Estimates from a network trained on simulations for possibly hypothetical materials

Formula, Space group, Method, Remark, Result
Y2SrO4, "Cmcm, no. 63", ML-r2SCAN meta-GGA, -, formation energy -3.6 eV per atom
AlSi3N5, "P63/m, no. 176", ML-r2SCAN meta-GGA, -, estimated bandgap energy 3.9 eV
amorphous B38Bi33Ti29 oxide, -, ML-r2SCAN meta-GGA, a learned potential made the glass, ε(0) 19
ScHP2O7, "C222, no. 21", ML-r2SCAN meta-GGA, -, effective hole mass 4 m₀